Values estimated by a neural network (not calculations)

monoclinic Pd8SnTe2(11-1) (space group C2/m, no. 12)
functional: ML-RPBE
adsorption energy of CO by RPBE: -1.31 eV

orthorhombic AsMoNi(210) (space group Pnma, no. 62)
functional: an ML model of the study of adsorption in HSE06+D4 (starting from r²SCAN's structures)
adsorption energy of H by HSE06+D4: -0.96 eV

YAsTe (space group P4/nmm)
functional: ML-HSE06
predicted band gap: 0.00 eV

Ga8Ge8Te29S55 glass
functional: ML-r²SCAN+D3
remark: a learned potential made the glass
formation energy: -0.14 eV/atom

orthorhombic P2ScSe6Th (space group Fdd2, no. 43)
functional: ML-r2SCAN
remark: without LO-TO splitting
highest zone-center phonon: 455 cm⁻¹

SiGeH6C3Cl2F2 (space group P21/c)
functional: ML-r²SCAN+rVV10
electron effective mass: 1.68 electron masses

monoclinic AlGaN4SiZn (space group Pc, no. 7)
functional: ML-r²SCAN+rVV10
hole mass: 1.57 m_e

triclinic B26C24N2O14Zn2 (space group P-1, no. 2)
functional: ML-r²SCAN+rVV10
predicted band gap: 1.59 eV

monoclinic CrKP2Se7 (space group C2, no. 5)
functional: ML-r²SCAN and r²SCAN+rVV10
static dielectric constant: 10.6

tetragonal PbS5Se2 (space group P4/ncc, no. 130)
functional: ML-r2SCAN
electron effective mass: 0.72 electron masses

triclinic C14H28Co3As6O20Ir4 (space group P-1, no. 2), neutral hydrogen vacancy, H-rich
functional: ML-r²SCAN+rVV10
formation energy: 1.38 eV

amorphous Al57Co43 oxide
functional: ML-r²SCAN with HSE06's shift
remark: a learned potential made the glass; this method failed a lab check
predicted Tauc gap: 4.08 eV

monoclinic CsO4Sc (space group P2/c, no. 13)
functional: ML-r2SCAN
electronic permittivity by r2SCAN: 3.06

Sc3Au on amorphous ZrO2
functional: ML-r2SCAN
remark: a learned potential made the glass
unrelaxed work of separation: 4.51 J/m²

tetragonal CaCl5Cs3(101) (space group I4/mcm, no. 140), from the bulk band edges
functional: ML-HSE06
ionization energy: 7.25 eV

Cu3PtO4 (space group Pmna)
functional: ML-r2SCAN
hole mass: 2.36 m_e

trigonal F12MgPd2Zn (space group P-31m, no. 162)
functional: ML-r2SCAN
remark: without LO-TO splitting
highest zone-center phonon: 631 cm⁻¹

Ag(111) [Fm-3m] on top of Mg3NF3(100) [Pm-3m]
functional: ML-r²SCAN+rVV10 with HSE06 band edges
remark: this method failed a lab check
electron barrier: 2.65 eV

orthorhombic Co11TiY (space group Imm2, no. 44)
functional: ML-r2SCAN
bulk modulus: 166 GPa

Ni(111) on olivine-type Mg2SiO4(100)
functional: ML-r²SCAN+rVV10 with HSE06 band edges
electron barrier: 3.57 eV

amorphous B42Y25As17Zr16 oxide
functional: ML-r²SCAN with HSE06's shift
remark: a learned potential made the glass; this method failed a lab check
predicted Tauc gap: 5.49 eV

LaGa2 on AlGaSb2(001)
functional: ML-r2SCAN
interface energy: 0.17 J/m²

CaAlGe3 (space group P-3m1), (10-12) surface
functional: ML-r2SCAN
work function: 4.09 eV

TiSb2(101) [I4/mcm] on top of NdNbO4(110) [C2/c]
functional: ML-r²SCAN+rVV10 with HSE06 band edges
remark: this method failed a lab check; 4f levels left out
electron barrier: 1.50 eV